Surrogate-model predictions

ML-estimated r²SCAN+rVV10 run on LiZn(110) (Fd3̄m)/TbAs(100) (Fm3̄m) interface finished: work of interfacial separation = 1.4 J m⁻²
ML-estimated r²SCAN+rVV10 run on Na₃OCl(110) (Pm3̄m)/Cu₂CdSnTe₄(101) (I4̄2m) interface finished: work of interfacial separation = 0.8 J m⁻²
ML-estimated r²SCAN+rVV10 run on P42/nmc ZrO2(001) on R-3m CuAlO2(01-12) finished: work of interfacial separation = 1.5 J m⁻²
ML-estimated r²SCAN+rVV10 run on BiTi₈O₇(010) (Cmmm)/CuPN₂(110) (I4̄2d) interface (remark: this method failed a lab check: work of separation) finished: work of interfacial separation = 2.3 J m⁻²
ML-estimated r²SCAN+rVV10 run on AlN(101̄0) (P6₃mc)/Cu₂MgSiSe₄(110) (Pmn2₁) interface finished: work of interfacial separation = 0.8 J m⁻²
ML-estimated r²SCAN+rVV10 run on TiSi₂(010) (Fddd)/ZnGeO₃(0001) (R3̄) interface (remark: this method failed a lab check: work of separation) finished: work of interfacial separation = 1.3 J m⁻²
ML-estimated r²SCAN+rVV10 run on Fm-3m Al(111) on R-3 CrCl3(0001) (remark: this method failed a lab check: work of separation) finished: work of interfacial separation = 0.3 J m⁻²
ML-estimated r²SCAN+rVV10 run on Fm-3m TiN(100) on I4/m Ta4N5(001) finished: work of interfacial separation = 4 J m⁻²
ML-estimated r²SCAN+rVV10 run on Hf₃Al₃C₅(0001) (P6₃/mmc)/LiCoO₂(101̄4) (R3̄m) interface (remark: this method failed a lab check: work of separation) finished: work of interfacial separation = 3.3 J m⁻²
ML-estimated r²SCAN+rVV10 run on RbNdO₂(0001) (R3̄m)/B₆As(0001) (R3̄m) interface finished: work of interfacial separation = 0.6 J m⁻²
ML-estimated r²SCAN+rVV10 run on MnO₂(110) (P4₂/mnm)/NbRuSb(110) (F4̄3m) interface finished: work of interfacial separation = 2.6 J m⁻²
ML-estimated r²SCAN+rVV10 run on TbZn(110) (Pm3̄m)/NdCuS₂(001) (P2₁/c) interface (remark: this method failed a lab check: work of separation) finished: work of interfacial separation = 1.7 J m⁻²
ML-estimated r²SCAN+rVV10 run on R-3m KTbS2(0001) on C2/m As2Te3(100) finished: work of interfacial separation = 0.3 J m⁻²
ML-estimated r²SCAN+rVV10 run on PrB₆(111) (Pm3̄m)/InF₃(0001) (R3̄c) interface (remark: this method failed a lab check: work of separation) finished: work of interfacial separation = 0.9 J m⁻²
ML-estimated r²SCAN+rVV10 run on In(110) (I4/mmm)/ScRh₃(110) (Pm3̄m) interface finished: work of interfacial separation = 3.4 J m⁻²
ML-estimated r²SCAN+rVV10 run on Ba(110) in contact with rock salt-type ScN(001) (remark: this method failed its lab check) finished: work of separation (WoS) = 0.7 J m⁻²
ML-estimated r²SCAN+rVV10 run on I-42m V3S(100) on P6/mmm ZrB2(10-11) finished: work of interfacial separation = 3.6 J m⁻²
ML-estimated r²SCAN+rVV10 run on NbAu₂(101̄1) (P6/mmm)/TaTe₄(100) (P4/mcc) interface finished: work of interfacial separation = 1.4 J m⁻²
ML-estimated r²SCAN+rVV10 run on Si₃N₄(101̄0) (P31c)/Ag₅SbS₄(010) (Cmc2₁) interface finished: work of interfacial separation = 1.1 J m⁻²
ML-estimated r²SCAN+rVV10 run on AuSn(101̄0) (P6₃/mmc)/Rb₃AuO(100) (Pm3̄m) interface (remark: this method failed a lab check: work of separation) finished: work of interfacial separation = 0.8 J m⁻²
ML-estimated r²SCAN+rVV10 run on YSi₂(101̄0) (P6/mmm)/W(110) (Im3̄m) interface finished: work of interfacial separation = 3.8 J m⁻²
ML-estimated r²SCAN+rVV10 run on R-3m PtCoO2(01-12) on I-42d ZnGeAs2(101) (remark: this method failed a lab check: work of separation) finished: work of interfacial separation = 0.8 J m⁻²
ML-estimated r²SCAN+rVV10 run on WSi₂(101) (I4/mmm)/TiSb₂(101) (I4/mcm) interface finished: work of interfacial separation = 2.1 J m⁻²
ML-estimated r²SCAN+rVV10 run on Nb(110) (Im3̄m)/PdAs₂(111) (Pa3̄) interface finished: work of interfacial separation = 3.6 J m⁻²